# A fitted model's guesses for materials that may not exist

compound	functional	remark	result
KNbO₃/LaAl₀.₅In₀.₅O₃ interface, pseudomorphic on KTaO₃(001)	an ML model of a dielectric-dependent hybrid with spin–orbit coupling	this method failed a lab check	CBO (LaAl₀.₅In₀.₅O₃ relative to KNbO₃) 3.2 eV
Sr₀.₅Ca₀.₅ZrO₃/BaZr₀.₅Sn₀.₅O₃ interface, pseudomorphic on LaScO₃(001)	an ML model of a dielectric-dependent hybrid with spin–orbit coupling	this method failed a lab check	CBO (BaZr₀.₅Sn₀.₅O₃ relative to Sr₀.₅Ca₀.₅ZrO₃) 0.7 eV
BiAl₀.₅Sc₀.₅O₃/YInO₃ interface, pseudomorphic on LaSc₀.₂₅In₀.₇₅O₃(001)	an ML model of a dielectric-dependent hybrid with spin–orbit coupling	this method failed a lab check	CBO (YInO₃ relative to BiAl₀.₅Sc₀.₅O₃) 1.0 eV
β-Al₀.₇₅Ga₁.₂₅O₃/β-AlGaO₃ interface, pseudomorphic on β-Al₀.₅In₀.₂₅Ga₁.₂₅O₃(010)	an ML model of a dielectric-dependent hybrid with spin–orbit coupling	this method failed a lab check	CBO (β-AlGaO₃ relative to β-Al₀.₇₅Ga₁.₂₅O₃) 0.3 eV
β-Al₀.₅In₀.₅GaO₃/β-AlIn₀.₂₅Ga₀.₇₅O₃ interface, pseudomorphic on β-AlGaO₃(001)	an ML model of a dielectric-dependent hybrid with spin–orbit coupling	this method failed a lab check	CBO (β-AlIn₀.₂₅Ga₀.₇₅O₃ relative to β-Al₀.₅In₀.₅GaO₃) 0.7 eV
BaTiO₃/PbTiO₃ interface, pseudomorphic on KTaO₃(001)	an ML model of a dielectric-dependent hybrid with spin–orbit coupling	this method failed a lab check	CBO (PbTiO₃ relative to BaTiO₃) 0.1 eV
CaHf0.75Sn0.25O3/BaSn0.25Ti0.75O3 on NdScO3(001)	an ML model of a dielectric-dependent hybrid with spin–orbit coupling	this method failed a lab check	CBO (BaSn₀.₂₅Ti₀.₇₅O₃ relative to CaHf₀.₇₅Sn₀.₂₅O₃) -2.6 eV
NaTa₀.₂₅Sb₀.₇₅O₃/LaGa₀.₂₅Sc₀.₇₅O₃ interface, pseudomorphic on SrSnO₃(001)	an ML model of a dielectric-dependent hybrid with spin–orbit coupling	this method failed a lab check	CBO (LaGa₀.₂₅Sc₀.₇₅O₃ relative to NaTa₀.₂₅Sb₀.₇₅O₃) 3.2 eV
Ba₀.₅Pb₀.₅ZrO₃/K₀.₅Na₀.₅TaO₃ interface, pseudomorphic on NdScO₃(001)	an ML model of a dielectric-dependent hybrid with spin–orbit coupling	this method failed a lab check	CBO (K₀.₅Na₀.₅TaO₃ relative to Ba₀.₅Pb₀.₅ZrO₃) -1.0 eV
Sr0.5Pb0.5TiO3/CaZrO3 on SrTiO3(001)	an ML model of a dielectric-dependent hybrid with spin–orbit coupling	this method failed a lab check	CBO (CaZrO₃ relative to Sr₀.₅Pb₀.₅TiO₃) 2.2 eV
β-In₀.₅Ga₁.₅O₃/β-Al₁.₂₅In₀.₂₅Ga₀.₅O₃ interface, pseudomorphic on β-In₀.₂₅Ga₁.₇₅O₃(2̄01)	an ML model of a dielectric-dependent hybrid with spin–orbit coupling	this method failed a lab check	CBO (β-Al₁.₂₅In₀.₂₅Ga₀.₅O₃ relative to β-In₀.₅Ga₁.₅O₃) 0.8 eV
KTaO₃/LaScO₃ interface, pseudomorphic on YScO₃(001)	an ML model of a dielectric-dependent hybrid with spin–orbit coupling	this method failed a lab check	CBO (LaScO₃ relative to KTaO₃) 2.6 eV
BaSnO₃/BiScO₃ interface, pseudomorphic on NdScO₃(001)	an ML model of a dielectric-dependent hybrid with spin–orbit coupling	this method failed a lab check	CBO (BiScO₃ relative to BaSnO₃) 1.4 eV
Ba₀.₅Ca₀.₅Hf₀.₂₅Sn₀.₇₅O₃/AgNbO₃ interface, pseudomorphic on SrTiO₃(001)	an ML model of a dielectric-dependent hybrid with spin–orbit coupling	this method failed a lab check	CBO (AgNbO₃ relative to Ba₀.₅Ca₀.₅Hf₀.₂₅Sn₀.₇₅O₃) -1.8 eV
PbTiO3/LaAl0.5Y0.5O3 on PbTiO3(001)	an ML model of a dielectric-dependent hybrid with spin–orbit coupling	this method failed a lab check	CBO (LaAl₀.₅Y₀.₅O₃ relative to PbTiO₃) 3.2 eV
β-Al₁.₅Ga₀.₅O₃/β-Al₁.₂₅In₀.₂₅Ga₀.₅O₃ interface, pseudomorphic on β-Al₀.₇₅Ga₁.₂₅O₃(001)	an ML model of a dielectric-dependent hybrid with spin–orbit coupling	this method failed a lab check	CBO (β-Al₁.₂₅In₀.₂₅Ga₀.₅O₃ relative to β-Al₁.₅Ga₀.₅O₃) -0.7 eV